Calculated results with some random noise added

CuAu-I ordered InGaAs2 (space group P-4m2), Be at a site normally held by Ga and one Be atom in place of a host Ga atom on neighbouring sites, an ordered alloy / approximate HSE06 (remark: Be_Ga–Be_Ga(-2) can rearrange into a lower defect) / charge-conserving binding energy for Be_Ga(-1) + Be_Ga(-1) → Be_Ga–Be_Ga(-2) -0.7 eV
crystalline InGaZnO4, with Ga and Zn ordered in rows, Al_Ga-V_O pair / approximate HSE06 / binding energy, neutral complex from neutral partners 0.18 eV
zinc-blende GaAs, single Zn atom replacing Ga and Ga on the As sublattice on neighbouring sites / approximate HSE06 / binding energy of the pair in charge state -1 0.56 eV
4H-SiC (space group P63mc), B_Si-Sc_Si complex / approximate HSE06 / binding energy for B_Si(-1) + Sc_Si(-1) → B_Si–Sc_Si(-2) -0.17 eV